Estimates from a network trained on simulations

formula & functional & remark & predicted Tauc gap [eV] \\
\hline
a-Ti0.76Ta0.24O2.12 & ML-r2SCAN with HSE06's shift & a learned potential made the glass; this method failed a lab check & 4.1 \\
a-Ag25Si20Te55 & ML-r2SCAN with HSE06's shift & a learned potential made the glass; this method failed a lab check & 0.7 \\
amorphous Ni34Zn32Ag20Sn14 oxide & ML-r2SCAN with HSE06's shift & a learned potential made the glass; this method failed a lab check & 2.3 \\
amorphous Si73B19Ti8 oxide & ML-r2SCAN with HSE06's shift & a learned potential made the glass; this method failed a lab check & 5.3 \\